Estimated by a model fitted to DFT

compound, theory, remark, ideal work of separation [J m⁻²]
CuAu(101)/NaTaO3(120) (orthorhombic perovskite structure), surrogate r2SCAN+rVV10, this method failed a lab check: a work of adhesion's change between two substrates, 0.5
tetragonal PdHg(110) deposited on D88 Ti5Si3(10-11), surrogate r2SCAN+rVV10, -, 2.9